At the ML-DFT-r2SCAN level, largely disordered HfPb/a-ZrO2, with 2 O/nm² at the interface (remark: a learned potential made the glass; this method failed a lab check) shows an effective gate work function φm,eff of 3.53 eV.

At the ML-DFT-r2SCAN level, BiCa/a-ZrO2, with 2 O/nm² at the interface (remark: a learned potential made the glass; this method failed a lab check) shows an effective gate work function φm,eff of 3.78 eV.

According to ML-DFT-r2SCAN, Zn3Os/a-HfO2 (remark: a learned potential made the glass; this method failed a lab check) has an effective gate work function φm,eff of 3.75 eV.

According to ML-DFT-r2SCAN, crystalline CuNb on amorphous Al2O3 with 2 O/nm² between them (remark: a learned potential made the glass; this method failed a lab check) has an effective gate work function φm,eff of 4.17 eV.